Estimated by a model fitted to DFT

- corundum (alumina), C_i-Hf_Al associate: ML-predicted DFT-HSE06 (remark: shallow levels aren't counted) (0/-) defect level above the top of the valence band 4.83 eV
- monoclinic hafnium oxide, Ni_i-Ba_Hf associate: ML-DFT-HSE06 (remark: shallow levels aren't counted) (3+/2+) defect level above the top of the valence band 0.65 eV